Estimated by a model fitted to DFT

estimated r2SCAN+rVV10 run on Nb(110) [Im-3m] on a NbRh3(110) [Pm-3m] substrate finished: work of separation = 5.03 J/m²